ML estimates for known or invented materials (not calculations)

- O13 Pb4 Sb2 Ti2 (#1): ML-r²SCAN+rVV10 volume per atom 13.3 Å3/atom
- molybdenum iridium silicide MoIrSi (#62): ML-r2SCAN maximum local moment m<sub>max</sub> 0.72 μ_B
- Ba-La-Pd-Sn compound BaLa<sub>2</sub>Pd<sub>2</sub>Sn<sub>2</sub> (#166): ML-r2SCAN resistivity–mean free path product (ρλ) 55.3 ×10⁻¹⁶ Ω m²
- Hf-Mg-Cu-Al compound Hf<sub>2</sub>MgCu<sub>3</sub>Al<sub>2</sub> (#156): ML-r2SCAN L* 76.8
- Li-Cu-Al compound LiCuAl (#156): ML-r2SCAN unscreened free-carrier plasma energy ħω_p 7.19 eV
- manganese hydride Mn<sub>2</sub>H<sub>7</sub> (#2): ML-r²SCAN+U+rVV10 lateral contraction ratio ν 0.238
- strontium zirconium molybdenum oxide Sr<sub>2</sub>ZrMoO<sub>6</sub> (#14): ML-r²SCANh estimated E<sub>g</sub>^dir 1.25 eV
- scandium rhodium germanide ScRh<sub>2</sub>Ge<sub>3</sub> (#139): ML-r2SCAN ε<sub>2</sub>^inter(2 eV) 19.2
- Cu2VO3(PO4) (Cm): ML-r²SCAN+U energy separation to the next conduction band of the same spin 0.04 eV
- CdSnSe2 (R-3m): ML-r²SCAN+rVV10 magnetic moment per atom 0.000 μB per atom
- C<sub>6</sub>H<sub>5</sub>Br<sub>3</sub>Te (#2): ML-r²SCAN with spin–orbit coupling conduction-band spin-splitting coefficient α 0.0000 eV Å
- As4 Bi4 Mn4 Se3 Te1 (#115): ML-r²SCAN+rVV10 elastic constant C<sub>44</sub> 17.7 GPa
- ordered Zr<sub>0.2</sub>Ti<sub>0.8</sub>Cu (#123): ML-r2SCAN figure of merit ρλ along the optimal transport axis 12.1 ×10⁻¹⁶ Ω m²
- Fe<sub>63</sub>W<sub>16</sub>P<sub>16</sub>Nb<sub>5</sub> amorphous alloy: ML-r2SCAN (remark: a learned potential made the glass) average atomic coordination 12.3
- ordered TaW<sub>0.5</sub>Mo<sub>1.5</sub> (#107): ML-r2SCAN ε<sub>2</sub>^inter(0.75 eV) 36.6
- Mo (110)/N-terminated tungsten carbide-type TaN (0001) stack: ML-r²SCAN+rVV10 interface spacing 1.51 Å